Compound, Space group, Method, "Estimated smallest direct band-gap energy E_g,dir [eV]"
ZnSn3O4, "R-3m, No. 166", ML-r²SCAN+U, 1.48
Cs2S (dicesium sulfide), "Pca2_1, No. 29", ML-GW (G0W0@r²SCAN), 3.84
CdZrN2, "P4_12_12, No. 92", ML-DFT-HSE06, 2.54
MoCeH2Cl8, "C2/m, No. 12", ML-DFT-HSE06, 2.07
CsRh(SO4)2, "P-1, No. 2", ML-DFT-HSE06, 3.79
CoNpI6, P-31m, ML-DFT-HSE06, 2.25
Ga2Ge2O7, C2/m, ML-DFT-HSE06, 4.53
Ag3AlS3, "P2_1/c, No. 14", ML-DFT-r2SCAN, 1.32
GeV2O7, "Cmmm, No. 65", ML-r²SCAN+U, 2.08
C16H15, "P-1, No. 2", ML-DFT-HSE06, 2.32
Ga2SbPSe6, P21/m, ML-DFT-HSE06, 1.58
GaGeCN, "R3m, No. 160", ML-r²SCANh, 2.85
Ni2Mn3Ba(PO4)6, P1, ML-r²SCAN+U, 0.83
Zr3WN6, "Ia-3, No. 206", ML-DFT-r2SCAN, 1.22
LiZn2GaSeS3, P2/m, ML-DFT-HSE06, 3.16
Na2Mg2GePbF14, "Imma, No. 74", ML-DFT-HSE06, 5.19
Si33C31, "P-43m, No. 215", ML-DFT-r2SCAN, 1.98
KBeN, Cmce, ML-DFT-r2SCAN, 2.13
Ba3In4O9, "R-3m, No. 166", ML-DFT-HSE06, 3.03
KSnF3, R3c, ML-DFT-HSE06, 5.12
Sr2NiSeO6, "P-1, No. 2", ML-DFT-HSE06, 3.30
SrZn(PuO3)2, "P-1, No. 2", ML-DFT-r2SCAN, 0.77
SrTi2O2N2, "R-3m, No. 166", ML-DFT-r2SCAN, 1.75
Sb3NbO6, "P2_1/c, No. 14", ML-DFT-r2SCAN, 1.00